Estimated by a model fitted to DFT

Q: What does ML-estimated HSE06 give for the titanium–sodium complex (Ti$_{\mathrm{Hf}}$–Na$_{\mathrm{i}}$) in hafnium(IV) oxide (HfO$_2$) (Pca2$_1$)?
A: The binding energy ((Ti$_{\mathrm{Hf}}$–Na$_{\mathrm{i}}$)$^{-1}$ formed from Ti$_{\mathrm{Hf}}^{-2}$ + Na$_{\mathrm{i}}^{+1}$, isolated defects minus complex) is 0.91 eV.

Task: estimate the surrogate HSE06 result for the carbon–sulfur complex (C$_{\mathrm{O}}$–S$_{\mathrm{O}}$) in cubic diindium trioxide.
Answer: binding energy (Fermi level at the host's own trapped hole's level, isolated defects minus complex) -4.84 eV

Q: What does estimated HSE06 give for Pt on Si's site next to interstitial Mn in diamond cubic Si (Fd-3m)?
A: The binding energy ((Pt$_{\mathrm{Si}}$–Mn$_{\mathrm{i}}$)$^{0}$ formed from Pt$_{\mathrm{Si}}^{-1}$ + Mn$_{\mathrm{i}}^{+1}$, isolated defects minus complex) is 1.45 eV.

Q: What does ML-HSE06 give for the yttrium–vacancy complex (Y$_{\mathrm{Mg}}$–V$_{\mathrm{Mg}}$) in magnesium monoxide (MgO)?
A: The binding energy (neutral defects, isolated defects minus complex) is 6.51 eV.

Task: estimate the ML-HSE06 result for the zirconium–potassium complex (Zr$_{\mathrm{Al}}$–K$_{\mathrm{i}}$) in aluminium nitride (AlN).
Answer: binding energy ((Zr$_{\mathrm{Al}}$–K$_{\mathrm{i}}$)$^{+1}$ formed from Zr$_{\mathrm{Al}}^{0}$ + K$_{\mathrm{i}}^{+1}$, isolated defects minus complex) 0.38 eV

Q: What does estimated HSE06 give for B on Ge's site next to Zn on Ge's site in zinc-blende SiGe (F-43m) (an ordered alloy)?
A: The binding energy ((B$_{\mathrm{Ge}}$–Zn$_{\mathrm{Ge}}$)$^{-3}$ formed from B$_{\mathrm{Ge}}^{-1}$ + Zn$_{\mathrm{Ge}}^{-2}$, isolated defects minus complex) is -0.54 eV.

Task: estimate the surrogate HSE06 result for P on O's site next to interstitial Cr in alpha-Al2O3 (R-3c).
Answer: binding energy ((P$_{\mathrm{O}}$–Cr$_{\mathrm{i}}$)$^{+5}$ formed from P$_{\mathrm{O}}^{+3}$ + Cr$_{\mathrm{i}}^{+2}$, isolated defects minus complex) -0.76 eV

Task: estimate the ML-HSE06 result for the arsenic–zinc complex (As$_{\mathrm{In}}$–Zn$_{\mathrm{In}}$) in indium monophosphide (InP).
Answer: binding energy ((As$_{\mathrm{In}}$–Zn$_{\mathrm{In}}$)$^{+1}$ formed from As$_{\mathrm{In}}^{+2}$ + Zn$_{\mathrm{In}}^{-1}$, isolated defects minus complex) 0.59 eV